Source of all values: a machine-learned model estimating the named method's output, not calculations or measurements. Some random noise has been added.

For reference, the ML-estimated r2SCAN meta-GGA relaxed separation work for the interface between Ga(010) and CoSi(001) containing 12.5 atoms of Ti per square nanometre (remark: not checked against measurements) is 3.8 J/m2.
With exchange and correlation described by ML-estimated r2SCAN meta-GGA, the interfacial work of separation (both surfaces relaxed, impurity retained by the one that binds it more strongly) for the Al(001)/rutile-structured TiO2(110) stack with a sheet density of 4.2e14 F atoms per cm² between the layers (remark: not checked against measurements) is 1.5 J/m2.
For HfSi(111) covered first with 6.2 atoms of B per square nanometre and then with TiN(001) (remark: not checked against measurements), we find the ML-estimated r2SCAN meta-GGA relaxed work of separation (impurity left on the energetically preferred surface) to be 2.0 J/m2.
We consider a film of Pd(001) on MoC(10-10) with 4.1e14 atoms/cm² of Si at the interface (remark: this method has passed no lab check, and failed one on pairs that react), for which the ML-estimated r2SCAN+rVV10 interfacial work of separation (both surfaces relaxed, impurity retained by the one that binds it more strongly) is 2.79 J/m2.
The ML-estimated r2SCAN meta-GGA value of the relaxed separation work for the Pb(001)/NiSi(011) interface with S at 2.5 atoms per nm² (remark: not checked against measurements) is about 0.8 J/m2.
The ML-estimated r2SCAN+rVV10 functional places the relaxed interfacial work of separation for In(101) on Ta-ended TaB2(0001) with B impurities at 6.7e14 cm⁻² between them (remark: this method has passed no lab check, and failed one on pairs that react) at about 3.2 J/m2.
In the ML-estimated r2SCAN meta-GGA description of the W(110)/V-ended V3Si(001) interface with an amount of O equivalent to 0.67 ML (remark: not checked against measurements), the work of separation after relaxation is 1.97 J/m2.
The predicted interfacial work of separation (both surfaces relaxed, impurity retained by the one that binds it more strongly) for the Ni(001)/RuO2(110) interface with F at 11.5 atoms per nm² (remark: this method has passed no lab check, and failed one on pairs that react), using ML-estimated r2SCAN+rVV10, is 1.1 J/m2.
